Surrogate-model predictions

sphalerite zinc(II) selenide, pair made of a Ni interstitial and a Li interstitial; surrogate HSE06 (remark: shallow levels aren't counted); (2+/3+) thermodynamic transition level below the conduction band edge: 2.34 eV
cubic Sc2O3 in Ia-3, C on O's site next to F on O's site; ML-HSE06 (remark: shallow levels aren't counted); (+/2+) thermodynamic transition level below the conduction band edge: 2.87 eV
hexagonal lanthanum(III) oxide in P-3m1, pair made of a Ni interstitial and substitutional Mn on the La site; ML-HSE06 (remark: shallow levels aren't counted); (0/+) thermodynamic transition level below the conduction band edge: 2.96 eV
diamond-cubic Ge in Fd-3m, As on Ge's site next to Pd on Ge's site; estimated HSE06 (remark: shallow levels aren't counted); (-/0) thermodynamic transition level below the conduction band edge: 0.34 eV
β-trisilicon tetranitride, pair made of an O interstitial and a vacancy on the N sublattice; ML-predicted HSE06 (remark: shallow levels aren't counted); (-/+) thermodynamic transition level below the conduction band edge: 3.9 eV
α-aluminium oxide, pair made of a C interstitial and substitutional As on the O site; ML-estimated HSE06 (remark: shallow levels aren't counted); (-/0) thermodynamic transition level below the conduction band edge: 3.56 eV
Cu2O (dicopper oxide) in Pn-3m, pair made of substitutional Re on the Cu site and substitutional B on the Cu site; estimated HSE06 (remark: shallow levels aren't counted); (+/2+) thermodynamic transition level below the conduction band edge: 0.99 eV
monoclinic HfO2 in P21/c, interstitial N next to interstitial Na; ML-predicted HSE06 (remark: shallow levels aren't counted); (0/2+) thermodynamic transition level below the conduction band edge: 3.43 eV
wurtzite GaN in P63mc, Ag on Ga's site next to C on N's site; ML-predicted HSE06 (remark: shallow levels aren't counted); (3+/4+) thermodynamic transition level below the conduction band edge: 2.59 eV
c-elemental silicon, pair made of a Ni interstitial and a Mn interstitial; ML-HSE06 (remark: shallow levels aren't counted); (+/2+) thermodynamic transition level below the conduction band edge: 0.84 eV
HfZrO4 (hafnium zirconate) in Pc, pair made of a Be interstitial and a vacancy on the O sublattice, ordered alloy structure; ML-HSE06 (remark: shallow levels aren't counted); (-/0) thermodynamic transition level below the conduction band edge: 0.6 eV
wurtzite zinc(II) oxide, pair made of a Mn interstitial and a Li interstitial; surrogate HSE06 (remark: shallow levels aren't counted); (2+/3+) thermodynamic transition level below the conduction band edge: 1.45 eV
ceria (cerium(IV) oxide), pair made of substitutional Sc on the Ce site and substitutional La on the Ce site; surrogate HSE06 (remark: shallow levels aren't counted); (2-/0) thermodynamic transition level below the conduction band edge: 2.39 eV
C (carbon) in Fd-3m, pair made of substitutional Nb and substitutional Mg; estimated HSE06 (remark: shallow levels aren't counted); (-/0) thermodynamic transition level below the conduction band edge: 2.17 eV
zinc-blende gallium(III) phosphide in F-43m, pair made of a vacancy on the P sublattice and substitutional Se on the P site; ML-HSE06 (remark: shallow levels aren't counted); (0/2+) thermodynamic transition level below the conduction band edge: 1.45 eV
CuAu-I ordered InGaAs2 in P-4m2, pair made of a vacancy on the In sublattice and substitutional Fe on the Ga site, ordered alloy structure; estimated HSE06 (remark: shallow levels aren't counted); (2-/-) thermodynamic transition level below the conduction band edge: 0.12 eV
cubic Y2O3 in Ia-3, Be on Y's site next to Ga on O's site; ML-HSE06 (remark: shallow levels aren't counted); (2-/-) thermodynamic transition level below the conduction band edge: 1.57 eV
2H-WSe2 in P63/mmc, C on W's site next to interstitial Na; ML-predicted HSE06 (remark: shallow levels aren't counted); (0/+) thermodynamic transition level below the conduction band edge: 1.31 eV
InGaZnO4 (indium gallium zinc oxide) in P2/m, pair made of substitutional Mn on the In site and substitutional Cd on the Ga site, ordered alloy structure; surrogate HSE06 (remark: shallow levels aren't counted); (+/2+) thermodynamic transition level below the conduction band edge: 2.97 eV
2H-molybdenum(IV) sulfide in P63/mmc, pair made of substitutional Na on the Mo site and substitutional C on the S site; estimated HSE06 (remark: shallow levels aren't counted); (3-/2-) thermodynamic transition level below the conduction band edge: 0.18 eV
HfSiO4 in I41/amd, F on O's site next to I on O's site; ML-estimated HSE06 (remark: shallow levels aren't counted); (0/2+) thermodynamic transition level below the conduction band edge: 2.51 eV
rutile GeO2 in P42/mnm, Ca on Ge's site next to O on Ge's site; ML-predicted HSE06 (remark: shallow levels aren't counted); (-/0) thermodynamic transition level below the conduction band edge: 2.1 eV
wurtzite beryllia in P63mc, pair made of substitutional Li on the Be site and substitutional Ge on the Be site; estimated HSE06 (remark: shallow levels aren't counted); (-/+) thermodynamic transition level below the conduction band edge: 3.89 eV
2H-WS2 in P63/mmc, Ba on W's site next to O on S's site; ML-estimated HSE06 (remark: shallow levels aren't counted); (2-/-) thermodynamic transition level below the conduction band edge: 0.67 eV